ML-r2SCAN gives amorphous 34.5Sc₂O₃–56.1GeO₂–9.4Y₂O₃ (mol%) (remark: a learned potential made the glass) an estimated electronic gap counting tail states of 4.0 eV.

ML-r2SCAN+D3 predicts that amorphous As₈Te₆₇Se₂₅ (remark: a learned potential made the glass) has an estimated bandgap energy with band tails omitted of 1.0 eV.

ML-HSE06 predicts that amorphous 45.2Ga₂O₃–28.7Ta₂O₅–26.1TiO₂ (mol%) (remark: a learned potential made the glass) has an estimated electronic gap counting tail states of 4.5 eV.

ML-r2SCAN+D3 gives amorphous Ge35S50Te15 (remark: a learned potential made the glass) an estimated bandgap energy with band tails omitted of 1.6 eV.